Values estimated by a neural network for materials that may not exist.

Q: What does ML-r2SCAN give for the (001) surface of Cu2Sc2O5 [P21/m] (from the bulk band edges)?
A: The IP is 5.70 eV.

Task: estimate the ML-HSE06 result for the Ba1 H1 Li2 P1(061) surface [Cmcm] (from the bulk band edges).
Answer: IP 3.51 eV

Q: What does ML-r2SCAN give for the (11-20) surface of In6WO12 [R-3] (from the bulk band edges)?
A: The IP is 6.13 eV.

Task: estimate the ML-r2SCAN result for the Bi1 Br1 Hg1 O2(122̄) surface [P2₁/m] (from the bulk band edges).
Answer: IP 6.54 eV

Q: What does ML-r2SCAN give for the O9 Sr4 Ta2(0001) surface [P6₃/m] (from the bulk band edges)?
A: The IP is 3.83 eV.

Task: estimate the ML-r2SCAN result for the F1 Po1 Y1(101̄0) surface [P6₃/mmc] (from the bulk band edges).
Answer: IP 4.55 eV

Q: What does ML-HSE06 give for the Ge1 O5 Si1 Zn1(100) surface [P2/c] (from the bulk band edges)?
A: The IP is 8.62 eV.

Q: What does ML-r2SCAN give for the Ge3 O9 Ti1 Tl2(101̄3) surface [P6₃/m] (from the bulk band edges)?
A: The IP is 6.67 eV.

Q: What does ML-r2SCAN give for the Cr1 O6 Pr3 S3 W1(112̄0) surface [P6₃/m] (from the bulk band edges) (remark: 4f levels left out)?
A: The IP is 3.96 eV.

Task: estimate the ML-r2SCAN+U result for the (110) surface of MgW2O5 [Cmcm] (from the bulk band edges).
Answer: IP 4.61 eV

Task: estimate the ML-r2SCAN result for the Ba3 Ga10 O20 Si1(100) surface [C2/m] (from the bulk band edges).
Answer: IP 5.89 eV

Task: estimate the ML-r2SCAN result for the (110) surface of Cs4B9S9 [P-1] (from the bulk band edges).
Answer: IP 4.78 eV

Q: What does ML-r2SCAN+U give for the Ba2 Mo1 Ni1 O6(111) surface [Fm3̄m] (from the bulk band edges)?
A: The IP is 4.87 eV.

Task: estimate the ML-r2SCAN+rVV10 result for the Cs2 S1 Se1(011) surface [P2₁/c] (from the bulk band edges).
Answer: IP 3.25 eV

Task: estimate the ML-HSE06 result for the (111) surface of YInF6 [Fm-3m] (from the bulk band edges).
Answer: IP 11.52 eV

Task: estimate the ML-r2SCAN result for the (100) surface of ZnO [F-43m] (from the bulk band edges).
Answer: IP 5.38 eV

Task: estimate the ML-r2SCAN+rVV10 result for the In2 S5(201̄) surface [C2/m] (from the bulk band edges).
Answer: IP 5.82 eV

Q: What does ML-HSE06 give for the Cd5 Se4 Te1(0001) surface [R3m] (from the bulk band edges)?
A: The IP is 5.83 eV.

Task: estimate the ML-r2SCAN result for the (11-21) surface of ZnZrN2 [P3m1] (from the bulk band edges).
Answer: IP 4.44 eV

Q: What does ML-HSE06 give for the Cu2 In1 O6 Ru1(12̄1) surface [P1̄] (from the bulk band edges)?
A: The IP is 6.94 eV.

Task: estimate the ML-r2SCAN result for the O4 Os3 Se12 Sr3 Zr2(011̄) surface [P1̄] (from the bulk band edges).
Answer: IP 5.12 eV

Task: estimate the ML-HSE06 result for the (22-1) surface of Li2AlS(LaS3) [P21/c] (from the bulk band edges).
Answer: IP 6.37 eV

Q: What does ML-r2SCAN give for the (102) surface of Bi2(O2)F6 [P21/c] (from the bulk band edges)?
A: The IP is 8.16 eV.

Task: estimate the ML-HSE06 result for the (001) surface of Bi3SbS3 [P21/m] (from the bulk band edges).
Answer: IP 5.12 eV